# Neural-network predictions for materials that may not exist (not first-principles results)

iron nitride (Fe₂N) (P4/nmm) was studied in ML-r2SCAN, where its widest phonon gap equals 143 cm-1.

Within ML-r2SCAN, magnesium hafnium oxide (MgHf₂O₅) (Pmmn) is found to have a widest phonon gap of 11 cm-1.

AgBiOF₂ (Cmcm) was studied in ML-r2SCAN, where its widest phonon gap equals 0 cm-1.

Within ML-r2SCAN, La₂Si₂O₇ (C2/m) is found to have a widest phonon gap of 176 cm-1.

Within ML-r2SCAN, manganese copper fluoride (MnCuF₄) (P1̄) is found to have a widest phonon gap of 2 cm-1.

Within ML-r2SCAN, manganese aluminum silicide (Mn₂AlSi) (Fm3̄m) is found to have a widest phonon gap of 10 cm-1.

Within ML-r2SCAN, C₁₁H₇AuIN (Pnma) is found to have a widest phonon gap of 1476 cm-1.

Within ML-r²SCAN+U, sodium protactinium chloride (Na₂PaCl₆) (P3̄m1) is found to have a widest phonon gap of 24 cm-1.

zinc fluoride (ZnF₂) (P4₂/mnm) was studied in ML-r2SCAN, where its widest phonon gap equals 0 cm-1.

Within ML-r²SCAN+U, cobalt platinum oxide (CoPtO₃) (R3̄) is found to have a widest phonon gap of 83 cm-1.

Within ML-r2SCAN, Sc₈Nb₂GeC₄ (R3̄m) is found to have a widest phonon gap of 82 cm-1.

AgZnLaF6 (P-31c) was studied in ML-r2SCAN, where its widest phonon gap equals 13 cm-1.

Sn₂O₄Se (P2) was studied in ML-r²SCAN+rVV10, where its widest phonon gap equals 43 cm-1.

Within ML-r2SCAN, ordered Mg₀.₈Cd₀.₂Te (I4̄m2) is found to have a widest phonon gap of 63 cm-1.

Zr3Ge5 (Fmm2) was studied in ML-r2SCAN, where its widest phonon gap equals 0 cm-1.

Ca2Sc2O5 (P3m1) was studied in ML-r2SCAN, where its widest phonon gap equals 6 cm-1.

Within ML-r²SCAN+rVV10, Sr₄As₂S (Fd3̄m) is found to have a widest phonon gap of 12 cm-1.

the Hf-Mn-Al compound Hf₃Mn₂Al₁₈ (Fd3̄m) was studied in ML-r2SCAN, where its widest phonon gap equals 10 cm-1.

the Zr-Ru-Zn-Sn compound ZrRuZnSn (F4̄3m) was studied in ML-r2SCAN, where its widest phonon gap equals 4 cm-1.

Within ML-r2SCAN, the Mg-Ag-Ga compound Mg₂Ag₃Ga (P2/m) is found to have a widest phonon gap of 15 cm-1.

Within ML-r2SCAN, strontium calcium magnesium fluoride (SrCaMg₂F₈) (I4̄) is found to have a widest phonon gap of 52 cm-1.

Within ML-r²SCAN+U, NiGe(BO₃)₂ (R3̄) is found to have a widest phonon gap of 266 cm-1.

Ba₃Si₄Sb₃As₈ (Cc) was studied in ML-r²SCAN+rVV10, where its widest phonon gap equals 74 cm-1.

NaNiW₃IO₁₅ (P312) was studied in ML-r2SCAN, where its widest phonon gap equals 133 cm-1.

Fr₃BaNi₆SnTe₁₂ (C2/m) was studied in ML-r²SCAN+rVV10, where its widest phonon gap equals 20 cm-1.

Within ML-r2SCAN, lithium calcium titanium oxide (Li₂CaTiO₄) (C2) is found to have a widest phonon gap of 6 cm-1.

Within ML-r2SCAN, NaGa(CN)₂ (C2/c) is found to have a widest phonon gap of 1274 cm-1.

KF (Pm-3m) was studied in ML-r2SCAN, where its widest phonon gap equals 0 cm-1.

Within ML-r2SCAN, LaAl4Ag5Ir (C2) is found to have a widest phonon gap of 40 cm-1.

indium uranium oxide (In₃UO₄) (Pbcn) was studied in ML-r²SCAN+U, where its widest phonon gap equals 52 cm-1.

Within ML-r2SCAN, magnesium fluoride (MgF₂) (P4₂/mnm) is found to have a widest phonon gap of 0 cm-1.

Within ML-r2SCAN, HoAlFeIO₄ (Fmmm) is found to have a widest phonon gap of 7 cm-1.